Calculated results with some random noise added

hafnia (Pca2_1), Al at the Hf position next to Sr at the Hf position by approximate HSE (remark: the host may rearrange around Al_Hf–Sr_Hf(-1)) => transition level above valence band (-1/-3) 2.17 eV
wurtzite AlN (P63mc), Ge on Al's site next to Sc on Al's site by approximate HSE => transition level below conduction band (+1/-1) 0.95 eV
monoclinic ZrO2 (P21/c), Ti on Zr's site by approximate HSE => transition level below conduction band (-1/-2) 0.45 eV
wurtzite gallium(III) nitride, B at the Ga position next to a N vacancy by approximate HSE => binding energy (positive if they attract) (between neutral defects) 0.71 eV
4H-SiC (P63mc), O on C's site next to interstitial H by approximate HSE => binding energy (positive if they attract) (O_C(+2) + H_i(-1) → O_C–H_i(+1)) 2.16 eV
HfZrO4 (Pc), La on Zr's site next to Si on Hf's site, an ordered alloy by approximate HSE => binding energy (positive if they attract) (between neutral defects) 0.61 eV
β-gallium(III) oxide, Cl at the O position next to N at the O position by approximate HSE (remark: Cl_O–N_O(+4) may not be converged) => transition level above valence band (+4/+2) 0.39 eV
cubic diamond (carbon), Be substitutional next to interstitial C by approximate HSE (remark: Be_C–C_i(0) has rearranged away from the named sites) => binding energy (positive if they attract) (Be_C(-1) + C_i(+1) → Be_C–C_i(0)) 6.16 eV